Ac(100)/BiTaO4(010) junction
functional: ML-r2SCAN+rVV10
remark: this method failed a lab check
ideal work of separation (W_sep): 3.20 J m⁻²

Ti2O3(0001)/Ru(0001) junction
functional: ML-r2SCAN+rVV10
remark: this method failed a lab check
ideal work of separation (W_sep): 3.05 J m⁻²